{"compound": "barium orthotellurate (Ba₃TeO₆)", "space_group": "Fm-3m", "method": "ML-HSE06 hybrid DFT", "ε_inf": 3.56}
{"compound": "LiCa3", "space_group": "R-3m", "system": "(21-31) surface", "method": "ML-r2SCAN meta-GGA", "surface formation energy [J/m²]": 0.50}
{"compound": "Bi₂Te₃(0001)/Ge(111) stack", "method": "ML-r2SCAN+rVV10", "remark": "this method failed a lab check", "work of separation [J/m²]": 0.74}
{"compound": "amorphous Bi₁₈Sb₂₄Te₅₈", "method": "ML-r2SCAN with HSE06's shift", "remark": "a learned potential made the glass; this method failed a lab check", "estimated Tauc gap [eV]": 0.74}
{"compound": "bilayer of Hf₃Te₂", "method": "ML-r2SCAN+rVV10", "remark": "this method failed a lab check", "work of separation [J/m²]": 0.459}
{"compound": "C₆H₅Br₂LiO₄S", "space_group": "P2₁/c", "method": "ML-HSE06 hybrid DFT", "estimated band gap [eV]": 4.69}
{"compound": "TeP₁₀", "space_group": "Cmc2₁", "method": "ML-r2SCAN meta-GGA", "remark": "without LO-TO splitting", "highest Γ-point phonon frequency [1/cm]": 497}
{"compound": "K₇TaAs₄", "space_group": "Pmn2₁", "method": "ML-r2SCAN+rVV10", "remark": "without LO-TO splitting", "highest Γ-point phonon frequency [1/cm]": 264}
{"compound": "interface of SrHf₀.₇₅Ti₀.₂₅O₃ with Ba₀.₅Sr₀.₅Sn₀.₇₅Ge₀.₂₅O₃ grown on NdScO₃(001)", "method": "an ML model of a dielectric-dependent hybrid with spin–orbit coupling", "remark": "this method failed a lab check", "valence band offset Ev(SrHf₀.₇₅Ti₀.₂₅O₃) − Ev(Ba₀.₅Sr₀.₅Sn₀.₇₅Ge₀.₂₅O₃) [eV]": 0.13}
{"compound": "BaSnO₃(100)/InP(111)B heterointerface", "method": "ML-r2SCAN+rVV10 with HSE06 band edges", "valence band offset Ev(BaSnO₃) − Ev(InP) [eV]": -1.63}
{"compound": "Ta2Mo2C3", "space_group": "R-3m", "system": "(01-15) surface", "method": "ML-r2SCAN meta-GGA", "surface formation energy [J/m²]": 1.90}
{"compound": "Nb₂CuPt", "space_group": "I4/mmm", "method": "ML-r2SCAN meta-GGA", "estimated band gap [eV]": 0.00}